Machine-learning estimates, not calculations

* monoclinic zirconia, I_O–F_O: ML-HSE binding energy E_b (Fermi level at the host's own trapped hole's level, energy cost of separating the pair) -0.23 eV
* 4H-silicon carbide, Zn_Si–N_C: ML-estimated HSE binding energy E_b (N_C (q = +1) + Zn_Si (q = -1) ⇌ (N_C–Zn_Si) (q = 0), energy cost of separating the pair) 1.3 eV
* sapphire (alumina), Ta_Al–Ge_Al: estimated HSE binding energy E_b (Ge_Al (q = +1) + Ta_Al (q = +2) ⇌ (Ge_Al–Ta_Al) (q = +3), energy cost of separating the pair) -0.82 eV
* molybdenite (molybdenum disulfide) (P6₃/mmc, No. 194), Re_Mo–Hf_Mo: ML-predicted HSE binding energy E_b (Hf_Mo (q = -1) + Re_Mo (q = +1) ⇌ (Hf_Mo–Re_Mo) (q = 0), energy cost of separating the pair) 0.53 eV
* zinc-blende Si₀.₅Ge₀.₅, Cuᵢ–Cd_Si, ordered alloy: ML-estimated HSE binding energy E_b (E_F at the VBM, energy cost of separating the pair) 0.51 eV
* rhombohedral lanthanum aluminate (R-3c, No. 167), V_O–As_O: ML-predicted HSE binding energy E_b (As_O (q = -1) + V_O (q = +1) ⇌ (As_O–V_O) (q = 0), energy cost of separating the pair) 0.81 eV
* hexagonal germanium dioxide, Feᵢ–V_Ge: surrogate HSE binding energy E_b (V_Ge (q = -1) + Feᵢ (q = +1) ⇌ (V_Ge–Feᵢ) (q = 0), energy cost of separating the pair) 4.68 eV
* antiferrodistortive strontium titanate, Zr_Ti–As_O: ML-estimated HSE binding energy E_b (As_O (q = +1) + Zr_Ti (q = 0) ⇌ (As_O–Zr_Ti) (q = +1), energy cost of separating the pair) -0.11 eV
* beta-Ga2O3 (C2/m), La on Ga's site next to interstitial N: ML-predicted HSE binding energy E_b (La_Ga (q = 0) + Nᵢ (q = +2) ⇌ (La_Ga–Nᵢ) (q = +2), energy cost of separating the pair) 0 eV
* polar orthorhombic hafnium oxide (Pca2₁, No. 29), S_O–C_O: estimated HSE binding energy E_b (C_O (q = -2) + S_O (q = 0) ⇌ (C_O–S_O) (q = -2), energy cost of separating the pair) 0.28 eV
* cubic scandium oxide (Ia-3, No. 206), Sc_O–Cd_Sc: ML-estimated HSE binding energy E_b (neutral defects, energy cost of separating the pair) 4.52 eV
* CuAu-type In₀.₅Ga₀.₅As, Na_In–Mg_In, ordered alloy: ML-estimated HSE binding energy E_b (neutral defects, energy cost of separating the pair) 0.16 eV
* aluminum nitride, V_Al–Sn_Al: ML-estimated HSE binding energy E_b (neutral defects, energy cost of separating the pair) 3.72 eV
* silicon, Pd_Si–P_Si: ML-HSE binding energy E_b (P_Si (q = +1) + Pd_Si (q = 0) ⇌ (P_Si–Pd_Si) (q = +1), energy cost of separating the pair) 0.54 eV
* IGZO (P2/m, No. 10), Sn_In–Li_In, ordered alloy: surrogate HSE binding energy E_b (Li_In (q = 0) + Sn_In (q = +1) ⇌ (Li_In–Sn_In) (q = +1), energy cost of separating the pair) 0.16 eV
* gallium arsenide, Sr_Ga–B_Ga: ML-estimated HSE binding energy E_b (neutral defects, energy cost of separating the pair) 0.48 eV
* anatase TiO2 (I41/amd), P on Ti's site next to P on Ti's site: ML-predicted HSE binding energy E_b (P_Ti (q = +1) + P_Ti (q = +1) ⇌ (P_Ti–P_Ti) (q = +2), energy cost of separating the pair) 0.42 eV
* bixbyite In2O3 (Ia-3), As on O's site next to Mg on In's site: estimated HSE binding energy E_b (As_O (q = +3) + Mg_In (q = -1) ⇌ (As_O–Mg_In) (q = +2), energy cost of separating the pair) 2.3 eV
* carbon (Fd-3m, No. 227), Sn_C–Si_C: ML-predicted HSE binding energy E_b (Si_C (q = 0) + Sn_C (q = 0) ⇌ (Si_C–Sn_C) (q = 0), energy cost of separating the pair) -3.18 eV
* hexagonal lanthanum oxide (P-3m1, No. 164), Niᵢ–Li_La: surrogate HSE binding energy E_b (E_F at the CBM, energy cost of separating the pair) 0.39 eV
* sinoite (disilicon dinitride oxide), Te_O–Cl_N: estimated HSE binding energy E_b (Cl_N (q = -2) + Te_O (q = 0) ⇌ (Cl_N–Te_O) (q = -2), energy cost of separating the pair) 0.78 eV
* zinc oxide, Mn_Zn–Ga_Zn: ML-HSE binding energy E_b (Ga_Zn (q = +1) + Mn_Zn (q = 0) ⇌ (Ga_Zn–Mn_Zn) (q = +1), energy cost of separating the pair) 0.06 eV
* tetragonal rutile tin dioxide, Crᵢ–Na_Sn: estimated HSE binding energy E_b (Na_Sn (q = -3) + Crᵢ (q = +2) ⇌ (Na_Sn–Crᵢ) (q = -1), energy cost of separating the pair) 3.76 eV
* hexagonal boron nitride, V_N–F_N: surrogate HSE binding energy E_b (F_N (q = +2) + V_N (q = +1) ⇌ (F_N–V_N) (q = +3), energy cost of separating the pair) -1.85 eV